All results below come from a machine-learned surrogate that estimates what the named method would give; none is a calculation or measurement. Some random noise has been added.

The ML-HSE06 value of the pair binding energy (energy of the isolated neutral defects minus that of the neutral pair) for Te substituting for Ge and the W interstitial in adjacent positions in the Ge (Fd-3m) lattice is 0.50 eV.
In ML-HSE06, the complex binding energy (sum of the two neutral formation energies minus that of the neutral pair) associated with SiGe (F-43m) with an extra Au atom between lattice sites sitting right next to S at a site normally held by Ge is 2.0 eV.
ML-HSE06 predicts the stepwise interstitial binding energy for Cl at an interstitial site held at the dopant-decorated vacancy Bi4V in Si (remark: all defects neutral) to be 0.8 eV.
At the ML-HSE06 level, the association energy (energy released on pairing, with all species neutral) for SiGe, ordered as zinc blende (the real alloy is random) containing F at an interstitial site and Se substituting for Ge as nearest neighbours is 1.98 eV.
Evaluating the pairwise binding energy for Na at an interstitial site and the Re-on-Si substitution side by side in SiGe (remark: all defects neutral) with ML-HSE06 gives 1.6 eV.
Note on Sc on the Si sublattice adjacent to Cu occupying one Si site in SiGe, ordered as zinc blende (the real alloy is random): defect binding energy (pair and separate parts all uncharged, positive means bound) with ML-HSE06 is about 0.58 eV.
In this work, the sequential binding energy (energy with which the preformed neutral cluster holds one further neutral interstitial) for one Ni atom in an interstitial position added to a vacancy decorated with four Mg on adjacent substitutional sites in germanium at the ML-HSE06 level is 1.6 eV.
Property: binding energy (separated minus paired, all defects neutral); system: a pair of adjacent defects in silicon comprising one Y atom in place of a host Si atom and a single Cu interstitial; ML-HSE06 value: 2.0 eV.
For Ti at an interstitial site bound to the C2V complex in silicon, the ML-HSE06 capture energy (drop in energy on adding one neutral interstitial to the neutral cluster) is 4.0 eV.
In the ML-HSE06 description of In substituting for Si and a single Bi atom replacing Si in adjacent positions in the silicon lattice (remark: all defects neutral), the pairwise binding energy is about 1.7 eV.
For the binding energy (separated minus paired, all defects neutral) of Ba on the Ge sublattice next to an interstitial Cl atom in Ge, ML-HSE06 yields about 1.7 eV.
Q: What is the ML-HSE06 incremental interstitial binding energy for Ge containing the Au interstitial attached to the vacancy-dopant cluster Al3V (remark: all defects neutral)? A: 4.4 eV.
Note that the ML-HSE06 binding energy (energy released when two neutral defects form a neutral pair) for Na at an interstitial site directly beside a single Ni atom replacing Ge in SiGe is 1.3 eV.
When interstitial Zr attached to the P4V cluster in germanium (remark: all defects neutral) is treated with ML-HSE06, the incremental interstitial binding energy is 2.9 eV.
Modelling one O atom in an interstitial position held at a vacant site bordered by one Se in substitutional positions in silicon (remark: all defects neutral) with ML-HSE06, one finds that the binding energy of the added interstitial is 2.6 eV.
